Machine-learned estimates follow: all values approximate what the named method would give, and none is a calculation or measurement. Some random noise has been added.

Entry for In incorporated on the Si sublattice next to Ru incorporated on the Si sublattice in zincblende SiGe (chemically ordered alloy): ML-HSE06 binding energy for neutral pair from neutral constituents (energy released on pairing) = about 0.43 eV.
At the ML-HSE06 level, the pair binding energy (neutral defects, energy released on pairing) for a pair made of an interstitial Na atom and Mg substituting for Si in zinc-blende SiGe (ordered alloy) is 1.8 eV.
In ML-HSE06, the binding energy of the complex (neutral pair from neutral constituents, positive if bound) associated with the (Fᵢ + Ag_Ge) complex in Ge is 0.82 eV.
We consider diamond-cubic Ge (Fd-3m) containing Al at an interstitial site attached to a complex of one vacancy and two B on adjoining lattice sites (remark: all defects neutral), for which the ML-HSE06 incremental interstitial binding energy is 5.7 eV.
Here the complex binding energy (energy cost of separating the pair) for neutral defects for N on Ge's site next to interstitial Zn in zinc-blende SiGe (F-43m, an ordered alloy) is given by ML-HSE06 as 3.1 eV.
For a vacancy decorated with two Sb and one Ga on adjacent substitutional sites in diamond cubic Si (Fd-3m), the total binding energy (neutral cluster relative to all its separate neutral parts, positive if bound) expected from ML-HSE06 is 4.6 eV.
Estimated Eb (neutral pair from neutral constituents, > 0 is attractive) for the Mo(Ge)–Zn(Ge) complex in diamond-cubic Ge (Fd3̄m, #227) (ML-HSE06): 0.0 eV.
Method: ML-HSE06; property: binding energy (positive if they attract) (between neutral defects); structure: interstitial Ni next to interstitial O in diamond-cubic Ge (Fd-3m); value: 0.9 eV.
For Cr replacing Ge adjacent to Se replacing Ge in zinc blende SiGe (an ordered alloy), ML-HSE06 gives the binding energy Eb (> 0 is attractive) for neutral defects as about 2.37 eV.
For the binding energy of the added interstitial of a single Nb interstitial bound to the vacancy-centred Mg4V cluster in α-Ge (remark: all defects neutral), ML-HSE06 yields about 2.31 eV.
Modelling the complex formed when N at an interstitial site joins the dopant-decorated vacancy B2V in diamond cubic Si with ML-HSE06, one finds that the capture energy (drop in energy on adding one neutral interstitial to the neutral cluster) is about 3.7 eV.
Evaluating the trap binding energy (last interstitial only, all species neutral, positive if trapped) for α-Ge containing a single O interstitial attached to a vacancy decorated with three As on adjacent substitutional sites with ML-HSE06 gives 1.0 eV.
Property: pairing energy for neutral defects (> 0 is attractive); system: the ruthenium-zirconium pair (Ru_i–Zr_i) in zinc-blende Si0.5Ge0.5 (an ordered alloy); ML-HSE06 value: about 1.5 eV.
For the zinc–palladium complex (Zn_Ge–Pd_i) in diamond-cubic Ge (Fd-3m), we find the ML-HSE06 association energy (> 0 is attractive) for neutral defects to be 1.0 eV.
ML-HSE06 | a vacant site bordered by one S in substitutional positions in silicon after capturing one Zn atom in an interstitial position (remark: all defects neutral) | binding energy of the added interstitial | about 4.78 eV
The binding energy E$_{b}$ (isolated defects minus complex) for neutral pair from neutral constituents that ML-HSE06 assigns to the Ga$_{\mathrm{Si}}$–Na$_{\mathrm{Si}}$ pair in silicon-I is about 1.03 eV.
